## Rb3Er3Bi2O9 (space group Pbcn), at 300 K
ML-r2SCAN results
phonon frequency below which 50% of the heat is carried: 37.0 cm-1

## Ni2ScAsO6 (space group R3), at 300 K
ML-r²SCAN+U results
phonon frequency below which 50% of the heat is carried: 83.4 cm-1

## Cd1 F6 Sr2 (space group Immm), temperature: 300 K
ML-r2SCAN results
phonon frequency below which 50% of the heat is carried: 56.1 cm-1

## As1 Cs1 Te1 (space group Pnma), temperature: 300 K
ML-r²SCAN+rVV10 results
phonon frequency below which 50% of the heat is carried: 22.7 cm-1

## H1 La1 O1 (space group P4/nmm), temperature: 300 K
ML-r2SCAN results
phonon frequency below which 50% of the heat is carried: 56.8 cm-1

## Cs1 O3 Sb1 (space group P2$_{1}$/c), temperature: 300 K
ML-r2SCAN results
phonon frequency below which 50% of the heat is carried: 46.0 cm-1

## Ca1 O6 Sr2 Te1 (space group P2$_{1}$/c), temperature: 300 K
ML-r2SCAN results
phonon frequency below which 50% of the heat is carried: 56.9 cm-1

## Ba10 S3 Sr2 Te9 (space group P1), temperature: 300 K
ML-r²SCAN+rVV10 results
phonon frequency below which 50% of the heat is carried: 33.6 cm-1

## Bi1 Co1 Cs2 Se4 (space group Cmc2$_{1}$), temperature: 300 K
ML-r²SCAN+U results
phonon frequency below which 50% of the heat is carried: 22.8 cm-1

## C3 La4 Mn1 O13 (space group P6$_{3}$), temperature: 300 K
ML-r²SCAN+U results
phonon frequency below which 50% of the heat is carried: 49.4 cm-1

## B1 O6 Pb2 Pd1 (space group P2$_{1}$/c), temperature: 300 K
ML-r2SCAN results
phonon frequency below which 50% of the heat is carried: 36.0 cm-1

## Be1 Mg1 S2 Se1 Zn1 (space group P-1), temperature: 300 K
ML-r²SCAN+rVV10 results
phonon frequency below which 50% of the heat is carried: 45.7 cm-1

## Cd2ScAsO6 (space group R3), at 300 K
ML-r²SCAN+U results
phonon frequency below which 50% of the heat is carried: 54.7 cm-1

## Ra2Sr(BO3)2 (space group C2/m), at 300 K
ML-r2SCAN results
phonon frequency below which 50% of the heat is carried: 42.6 cm-1

## Al1 O6 Sb1 Sr3 (space group P2$_{1}$/c), temperature: 300 K
ML-r2SCAN results
phonon frequency below which 50% of the heat is carried: 51.6 cm-1

## B1 F12 Mn1 O1 Sn2 (space group P4$_{2}$/m), temperature: 300 K
ML-r²SCAN+U results
phonon frequency below which 50% of the heat is carried: 43.3 cm-1

## Hg1 S1 Te2 Zn2 (space group Cmc2$_{1}$), temperature: 300 K
ML-r²SCAN+rVV10 results
phonon frequency below which 50% of the heat is carried: 21.9 cm-1

## Ag2 Al1 Sc1 Te4 (space group I-4), temperature: 300 K
ML-r²SCAN+rVV10 results
phonon frequency below which 50% of the heat is carried: 18.0 cm-1

## Cr1 K1 N2 O7 (space group P2/c), temperature: 300 K
ML-r²SCAN+U results
phonon frequency below which 50% of the heat is carried: 57.6 cm-1

## Al6 O12 Te1 Zn4 (space group I-43m), temperature: 300 K
ML-r2SCAN results
phonon frequency below which 50% of the heat is carried: 47.1 cm-1

## Cl3 La1 (space group R-3), temperature: 300 K
ML-r²SCAN+rVV10 results
phonon frequency below which 50% of the heat is carried: 32.1 cm-1

## Mg10 Nb6 O24 Se1 (space group P-3), temperature: 300 K
ML-r2SCAN results
phonon frequency below which 50% of the heat is carried: 64.0 cm-1

## NdBi2O4I (space group P4/mmm), at 300 K
ML-r2SCAN results
phonon frequency below which 50% of the heat is carried: 61.4 cm-1

## BaGa2Te4 (space group Cc), at 300 K
ML-r2SCAN results
phonon frequency below which 50% of the heat is carried: 22.3 cm-1